# Machine-learning estimates for possibly hypothetical materials (not calculations)

When RbNaLa2Tl4S6 [P-1, no. 2] is calculated with ML-r2SCAN+rVV10, the G-modulus is 14.0 GPa.
When NiPtRhIrO6 [R3, no. 146] is calculated with ML-r2SCAN+U, the effective mass of a hole (m*h) is 3.11 m0.
We ran ML-r²SCAN on Na2InGe4BiO12 [Cm] and found that its G-modulus is 45.9 GPa.
When In0.5Ga0.5As0.5625P0.4375/Si0.375Ge0.625 on Ge(110) is calculated with ML-HSE06 with spin–orbit coupling (remark: this method failed a lab check), the valence-band offset (In0.5Ga0.5As0.5625P0.4375 minus Si0.375Ge0.625) is -0.33 eV.
We ran ML-RPBE on a (0001) slab of Cr4SnGaC2 [P-6m2, no. 187] and found that its DFT-RPBE adsorption energy E_ads of H is -0.78 eV.
We ran ML-HSE06 with spin–orbit coupling on Si/Zn0.375Cd0.625S on Ge(110) (remark: this method failed a lab check) and found that its valence-band offset (Si minus Zn0.375Cd0.625S) is 1.42 eV.
We ran ML-r²SCAN on SrPrY2Sc2Si3 [P-3m1, no. 164] and found that its bulk modulus is 57 GPa.
When O vacancy hopping in Sn3ZrO8 [P1, no. 1] (ion charge: -2, path: the easiest) is calculated with ML-HSE06 on a learned potential's paths, the Em is 1.05 eV.
When Gd2RuO6 [C2, no. 5] (temperature: 300) is calculated with ML-r²SCAN, the isotropic average of the lattice thermal conductivity tensor at room temperature without isotopic disorder (phonon Boltzmann equation, r2SCAN meta-GGA) is 4.0 W/(m·K).
When Al0.8125Ga0.1875As/In0.625Ga0.375As0.6875Sb0.3125 on Zn0.625Cd0.375Se(001) is calculated with ML-HSE06 with spin–orbit coupling (remark: this method failed a lab check), the valence-band offset (Al0.8125Ga0.1875As minus In0.625Ga0.375As0.6875Sb0.3125) is -0.90 eV.
We ran ML-HSE on Pd2SnO6 [P2/m, no. 10] and found that its ΔEf is -0.71 eV/atom.
We ran ML-r2SCAN+rVV10 with HSE06 band edges on Fd-3m NdMg2(100) on Fm-3m SrS(100), fit 2 (remark: this method failed a lab check; 4f levels left out) and found that its φBn is 0.37 eV.
When V_O^0 in NaCoO2 [R-3m, no. 166] (O-rich) is calculated with ML-r²SCAN, the ΔEf is 4.51 eV.
We ran an ML model of a learned potential on a-AlSiON (27.4 at.% Al, 12.9 at.% Si, 45.4 at.% O and 14.3 at.% N) and found that its ρ is 2.84 g/cm3.
When Ba solute in hcp Co at 800 K is calculated with ML-r²SCAN, the grain-boundary segregation free energy ΔG_seg is -2.04 eV.
When amorphous Ni59B23Co18 is calculated with ML-r²SCAN (remark: a learned potential made the glass), the ρ is 8.33 g/cm3.